Surrogate-model predictions

According to surrogate r²SCAN+rVV10, a fluorite-type PtIn$_2$(111)/cubic LaPd$_3$(111) stack has a work of separation per unit area of 1.93 J m⁻².

At the surrogate r²SCAN+rVV10 level, a cubic NiAl(111)/trigonal SrMg$_2$Sb$_2$(0001) stack (remark: this method failed a lab check: work of separation) shows a work of separation per unit area of 2.04 J m⁻².

At the surrogate r²SCAN+rVV10 level, I4/mcm TlInSe2(211) on P42/mnm GeO2(110) shows a work of separation per unit area of 0.64 J m⁻².

According to surrogate r²SCAN+rVV10, a cubic CoGa(111)/CsCl-type TbZn(110) stack has a work of separation per unit area of 3.55 J m⁻².

At the surrogate r²SCAN+rVV10 level, P-31m Ta2N(10-10) on P-421m BaSe3(001) (remark: this method failed a lab check: work of separation) shows a work of separation per unit area of 2.8 J m⁻².

At the surrogate r²SCAN+rVV10 level, a hexagonal Hf(0001)/pyrite-type PdSb$_2$(111) stack shows a work of separation per unit area of 3.18 J m⁻².

At the surrogate r²SCAN+rVV10 level, Pmc21 ScAlN2(010) [wurtzite (10-10)] on C2/c BiVO4(110) shows a work of separation per unit area of 1.94 J m⁻².

According to surrogate r²SCAN+rVV10, a tetragonal TiGa$_3$(112)/kagome CoSn(10-10) stack has a work of separation per unit area of 2.62 J m⁻².

According to surrogate r²SCAN+rVV10, P63/mmc Mo2GaC(0001) on R-3 MgTiO3(01-12) (remark: this method failed a lab check: work of separation) has a work of separation per unit area of 2.3 J m⁻².

At the surrogate r²SCAN+rVV10 level, a cubic Mo$_3$Ge(100)/hexagonal AlN(10-10) stack (remark: this method failed a lab check: work of separation) shows a work of separation per unit area of 2.76 J m⁻².

At the surrogate r²SCAN+rVV10 level, a cubic TbHg(100)/bcc W(110) stack shows a work of separation per unit area of 3.41 J m⁻².

According to surrogate r²SCAN+rVV10, a hexagonal Zn(0001)/cubic SrTe(100) stack (remark: this method failed a lab check: work of separation) has a work of separation per unit area of 0.58 J m⁻².

According to surrogate r²SCAN+rVV10, a cubic BaNbO$_3$(100)/orthorhombic PdSe$_2$(001) stack (remark: this method failed a lab check: work of separation) has a work of separation per unit area of 1.35 J m⁻².

At the surrogate r²SCAN+rVV10 level, a cubic ScAl$_3$(110)/L12 Ni$_3$Si(110) stack shows a work of separation per unit area of 4.5 J m⁻².

According to surrogate r²SCAN+rVV10, a MAX-phase Ti$_2$AlN(10-10)/tetragonal FePt(001) stack has a work of separation per unit area of 2.96 J m⁻².

According to surrogate r²SCAN+rVV10, a tetragonal InBi(001)/orthorhombic BaCl$_2$(100) stack (remark: this method failed a lab check: work of separation) has a work of separation per unit area of 0.31 J m⁻².

According to surrogate r²SCAN+rVV10, a hexagonal Cr$_2$AlC(0001)/tetragonal Mo$_5$Si$_3$(101) stack has a work of separation per unit area of 5.35 J m⁻².

According to surrogate r²SCAN+rVV10, R-3m LiPb(01-12) on I41/amd Mo2N(001) has a work of separation per unit area of 1.83 J m⁻².

According to surrogate r²SCAN+rVV10, Cu3Au(111) on SnO2(110) (rutile structure) (remark: this method failed a lab check: a work of adhesion's change between two substrates) has an interface separation energy of 1.55 J m⁻².

According to surrogate r²SCAN+rVV10, a D022 NbGa$_3$(101)/cubic Cu$_3$Au(111) stack has a work of separation per unit area of 2.92 J m⁻².

According to surrogate r²SCAN+rVV10, R-3m KSmS2(10-14) on Pnma CsPbBr3(010) has a work of separation per unit area of 0.6 J m⁻².

According to surrogate r²SCAN+rVV10, a cubic LaB$_6$(111)/orthorhombic ZrPtGe(101) stack has a work of separation per unit area of 2.21 J m⁻².

At the surrogate r²SCAN+rVV10 level, a trigonal CaCd$_2$Sb$_2$(0001)/tetragonal CuInS$_2$(110) stack shows a work of separation per unit area of 0.69 J m⁻².

At the surrogate r²SCAN+rVV10 level, a hexagonal Zr$_5$Si$_3$(10-10)/orthorhombic SrNbO$_3$(010) stack shows a work of separation per unit area of 3 J m⁻².